Machine-learning estimates, not calculations

cubic LuMg(111) on top of β-Zr2N2S(0001) by ML-predicted r²SCAN+rVV10 (remark: this method failed a lab check: work of separation) => ideal work of separation 1.94 J/m2
F-43m CuCl(110) on P2/c NiWO4(120) by ML-predicted r²SCAN+rVV10 => ideal work of separation 0.42 J/m2
P63/mcm Ti5Si3(10-10) on Fm-3m Mg2Si(110) by ML-predicted r²SCAN+rVV10 (remark: this method failed a lab check: work of separation) => ideal work of separation 2.46 J/m2
monoclinic GeS2(001) on top of tetragonal TlInSe2(100) by ML-predicted r²SCAN+rVV10 => ideal work of separation 0.2 J/m2
γ′-Cu3Al(021) on top of rhombohedral Ge4As2Te7(0001) by ML-predicted r²SCAN+rVV10 (remark: this method failed a lab check: work of separation) => ideal work of separation 0.96 J/m2
delafossite PtCoO2(0001) on top of WC-type ZrTe(10-11) by ML-predicted r²SCAN+rVV10 => ideal work of separation 4.79 J/m2
orthorhombic Y4C5(010) on top of tetragonal ZnF2(100) by ML-predicted r²SCAN+rVV10 (remark: this method failed a lab check: work of separation) => ideal work of separation 2.42 J/m2
film of Y(0001) on YF3(001) by ML-predicted r²SCAN+rVV10 (remark: this method failed a lab check: a work of adhesion's change between two substrates) => ideal work of separation 1.27 J/m2
cubic MgPd(100) on top of orthorhombic Pd3Te2(010) by ML-predicted r²SCAN+rVV10 => ideal work of separation 2.34 J/m2
Fm-3m Pd(110) on Pnna BiNbO4(110) by ML-predicted r²SCAN+rVV10 (remark: this method failed a lab check: work of separation) => ideal work of separation 1.51 J/m2
cubic DyH2(111) on top of monoclinic TaTe2(20-1) by ML-predicted r²SCAN+rVV10 => ideal work of separation 1.36 J/m2
tetragonal Hf2Si(101) on top of bcc Ta(100) by ML-predicted r²SCAN+rVV10 => ideal work of separation 4.22 J/m2
film of Y(0001) on Ta-terminated Ta2AlC(0001) by ML-predicted r²SCAN+rVV10 (remark: this method has passed no lab check, and failed one on pairs that react) => ideal work of separation 3.42 J/m2
TiN(001) on N-ended Ti3AlN(001) (antiperovskite structure) by ML-predicted r²SCAN+rVV10 (remark: this method has passed no lab check, and failed one on pairs that react) => ideal work of separation 2.65 J/m2
film of Na(110) on LaScO3(100) by ML-predicted r²SCAN+rVV10 (remark: this method failed a lab check: a work of adhesion's change between two substrates) => ideal work of separation 0.68 J/m2
F-43m GaP(100) on Fm-3m Mg2Si(111) by ML-predicted r²SCAN+rVV10 => ideal work of separation 1.35 J/m2
cementite-type Cr3C(011) on top of pyroxene-type BiGaO3(001) by ML-predicted r²SCAN+rVV10 (remark: this method failed a lab check: work of separation) => ideal work of separation 2.52 J/m2
film of TiN(001) on Hf-terminated SrHfO3(010) by ML-predicted r²SCAN+rVV10 (remark: this method failed a lab check: a work of adhesion's change between two substrates) => ideal work of separation 2.43 J/m2
bcc W(110) on top of SnSe(010) (Cmcm) by ML-predicted r²SCAN+rVV10 (remark: this method failed a lab check: work of separation) => ideal work of separation 1.88 J/m2
hexagonal WN(0001) on top of cubic LuS(100) by ML-predicted r²SCAN+rVV10 => ideal work of separation 4.37 J/m2
CrB-type NiB(010) on top of NiAs-type RhTe(10-10) by ML-predicted r²SCAN+rVV10 => ideal work of separation 1.21 J/m2
hexagonal Be(0001) on top of hexagonal TaB2(10-11) by ML-predicted r²SCAN+rVV10 => ideal work of separation 2.7 J/m2
η′-Cu6Sn5(100) on top of fcc Al(110) by ML-predicted r²SCAN+rVV10 => ideal work of separation 1.62 J/m2
L12 Ni3Si(110) on top of rhombohedral KLaTe2(11-20) by ML-predicted r²SCAN+rVV10 (remark: this method failed a lab check: work of separation) => ideal work of separation 1.97 J/m2